Machine-learning estimates

Gd4Si3SbTe2RhO14 [P-1]; ML-DFT (r2SCAN); mean lattice thermal conductivity with one isotope of each element at 300 K by the Boltzmann equation in r2SCAN: 1.9 W/(m K)
ordered K0.5Li0.5F [P4/nmm, No. 129], for T = 300 K; ML-DFT (r2SCAN); isotopically pure lattice thermal conductivity: 2.9 W/(m K)
ordered Mg0.75Cd0.25SnAs2 [P1, No. 1], temperature: 300; ML-DFT (r2SCAN); mean lattice thermal conductivity with one isotope of each element at 300 K by the Boltzmann equation in r2SCAN: 8 W/(m K)
ordered MgSnAs0.5P1.5 [C2, No. 5]; ML-r2SCAN+rVV10; mean lattice thermal conductivity with one isotope of each element at 300 K by the Boltzmann equation in r2SCAN: 15 W/(m K)
CdSc2Se4 [P1, No. 1], for T = 300 K; ML-DFT (r2SCAN); isotopically pure lattice thermal conductivity: 2.6 W/(m K)
Ti4Nb3V2O19 [P21], at 300 K; ML-r2SCAN+U+rVV10; isotopically pure lattice thermal conductivity: 5 W/(m K)
In2GaTe5AsPb4S5 [P212121, No. 19], temperature: 300; ML-r2SCAN+rVV10; mean lattice thermal conductivity with one isotope of each element at 300 K by the Boltzmann equation in r2SCAN: 0.4 W/(m K)
Li3Ag3P2S8 [P1, No. 1]; ML-r2SCAN+rVV10; mean lattice thermal conductivity with one isotope of each element at 300 K by the Boltzmann equation in r2SCAN: 0.7 W/(m K)
Rb2Cd3O4 [Cm, No. 8]; ML-DFT (r2SCAN); mean lattice thermal conductivity with one isotope of each element at 300 K by the Boltzmann equation in r2SCAN: 1.2 W/(m K)
Be5Sb2Te4 [I41/amd, No. 141]; ML-r2SCAN+D4; mean lattice thermal conductivity with one isotope of each element at 300 K by the Boltzmann equation in r2SCAN: 37 W/(m K)
AgAlTeSe [Cc, No. 9]; ML-r2SCAN+rVV10; mean lattice thermal conductivity with one isotope of each element at 300 K by the Boltzmann equation in r2SCAN: 0.9 W/(m K)
CaIn2Sb2O7 [R32, No. 155], for T = 300 K; ML-DFT (r2SCAN); isotopically pure lattice thermal conductivity: 3.2 W/(m K)
DyWO4I [C2/m, No. 12], for T = 300 K; ML-DFT (r2SCAN); isotopically pure lattice thermal conductivity: 1.4 W/(m K)
Cs2HgSnSe4 [P42/mcm], at 300 K; ML-r2SCAN+rVV10; isotopically pure lattice thermal conductivity: 0.6 W/(m K)
Li2Sm3Ti3AgO12 [P1], at 300 K; ML-DFT (r2SCAN); isotopically pure lattice thermal conductivity: 2.0 W/(m K)
Ca4PuO6 [R-3c, No. 167], for T = 300 K; ML-DFT (r2SCAN); isotopically pure lattice thermal conductivity: 2.4 W/(m K)
TaOCl3 [C2/m, No. 12], for T = 300 K; ML-r2SCAN+rVV10; isotopically pure lattice thermal conductivity: 4 W/(m K)
CsRbTh2P11 [P1, No. 1]; ML-DFT (r2SCAN); mean lattice thermal conductivity with one isotope of each element at 300 K by the Boltzmann equation in r2SCAN: 1.0 W/(m K)
lanthanum metaphosphate [C2221, No. 20], for T = 300 K; ML-DFT (r2SCAN); isotopically pure lattice thermal conductivity: 1.3 W/(m K)
BaSr2O3 [Immm, No. 71], for T = 300 K; ML-DFT (r2SCAN); isotopically pure lattice thermal conductivity: 4 W/(m K)
HfSnO4 [P2/c, No. 13]; ML-DFT (r2SCAN); mean lattice thermal conductivity with one isotope of each element at 300 K by the Boltzmann equation in r2SCAN: 15 W/(m K)
BiTeBr [R-3m], temperature: 300; ML-r2SCAN+rVV10; mean lattice thermal conductivity with one isotope of each element at 300 K by the Boltzmann equation in r2SCAN: 1.9 W/(m K)
Sr3VSb3 [P21/c, No. 14]; ML-DFT (r2SCAN); mean lattice thermal conductivity with one isotope of each element at 300 K by the Boltzmann equation in r2SCAN: 1.3 W/(m K)
Rh12GeO20 [I23, No. 197], for T = 300 K; ML-DFT (r2SCAN); isotopically pure lattice thermal conductivity: 17 W/(m K)